Approximate values from a learned model for real and hypothetical materials (not calculations)

crystal; functional; remark; W_sep [J m⁻²]
BN(110) [F-43m] covered by WN(10-10) [P-6m2]; ML-r²SCAN+rVV10; this method failed a lab check; 1.14
Ir(111) [Fm-3m] covered by La2Zr2O7(110) [Fd-3m]; ML-r²SCAN+rVV10; this method failed a lab check; 1.21
ZnAs(001) [Pbca] covered by AlInAs2(100) [P-4m2] [zincblende (110)]; ML-r²SCAN+rVV10; this method failed a lab check; 0.92
P-3m1 TiS2(0001) on Fm-3m Co2FeGa(100); ML-r²SCAN+rVV10; this method failed a lab check; 2.31
Ga2AsP(112) [P-4m2] [zincblende (110)] covered by Ba2PCl(10-14) [R-3m]; ML-r²SCAN+rVV10; this method failed a lab check; 0.73
Ba3SnO(110) [Pm-3m] covered by SrF2(110) [Fm-3m]; ML-r²SCAN+rVV10; this method failed a lab check; 0.70
PbBr2(001) [Pnma] covered by GeSe(001) [Pnma]; ML-r²SCAN+rVV10; this method failed a lab check; 0.29
P63/mmc Co(10-11) on P63/mmc Zr(0001); ML-r²SCAN+rVV10; this method failed a lab check; 4.50